None of the values below was calculated or measured; each is a machine-learned estimate of what the named method would yield. Some random noise has been added.

Applied to a pair of adjacent defects in Ge comprising the Ni_i defect and a single C interstitial, surrogate HSE06 gives the binding energy (cost of moving the two defects far apart, all species neutral) as about 1.22 eV.
Question: For a single B atom replacing Ge directly beside the Be-on-Ge substitution in Ge, what is the pair dissociation energy (energy needed to split the neutral pair into isolated neutral defects) in surrogate HSE06? Answer: about 0.15 eV.
Result for Si with Cr at an interstitial site sitting right next to the W interstitial (remark: all defects neutral), surrogate HSE06 level, defect-defect binding energy: about 1.2 eV.
Note that the surrogate HSE06 overall binding energy for a vacant site bordered by one B and three Be in substitutional positions in silicon (remark: all defects neutral) is 5.0 eV.
Our surrogate HSE06 estimate of the full dissociation energy (cost of separating the cluster into a vacancy and individual dopants, all neutral) for a single N2SeV defect in Ge (Fd-3m) is about 5.8 eV.
The surrogate HSE06 number for the binding energy (energy released when two neutral defects form a neutral pair) of the first-neighbour pair formed by the Ca_Ge substitutional defect and Sn at a site normally held by Ge in SiGe, ordered as zinc blende (the real alloy is random) is 0.5 eV.
Question: For the Mn_Ge substitutional defect in the first coordination shell of N at a site normally held by Ge in SiGe, ordered as zinc blende (the real alloy is random), what is the pair binding energy (energy of the isolated neutral defects minus that of the neutral pair) in surrogate HSE06? Answer: 2.01 eV.
Property: interstitial-to-cluster binding energy; system: the Hf interstitial bound to a single Al3V defect in Si (remark: all defects neutral); surrogate HSE06 value: about 1.9 eV.
For a monovacancy with one Sn and two C substituted in its first shell in Si, surrogate HSE06 gives the overall cluster binding energy (all species neutral, positive when more stable than the fully separated parts) as 2.1 eV.
At the surrogate HSE06 level, the defect-defect binding energy for a complex of a substitutional Nb atom and Sn substituting for Ge at nearest-neighbour separation in Ge (Fd-3m) (remark: all defects neutral) is 0.5 eV.
For a single Sc interstitial bound to the vacancy-centred Bi4V cluster in silicon (remark: all defects neutral), we find the surrogate HSE06 incremental interstitial binding energy to be 0.9 eV.
In the surrogate HSE06 description of the La-on-Si substitution as a nearest neighbour of Re on the Si sublattice in SiGe (remark: all defects neutral), the pair binding energy is about 0.9 eV.
The surrogate HSE06 incremental interstitial binding energy for the dopant-decorated vacancy In2V in Ge with the Ni interstitial attached (remark: all defects neutral) is 2.2 eV.
Surrogate HSE06 defect binding energy (pair and separate parts all uncharged, positive means bound) for one Sr atom in place of a host Ge atom paired with one H atom in an interstitial position at nearest-neighbour distance in SiGe: 2.2 eV.
